Estimates for ideal, clean interfaces

According to estimated r²SCAN+rVV10, cubic TiIr3 (100) with an orthorhombic Cu3Sn (001) overlayer has a work of separation of 3.74 J/m².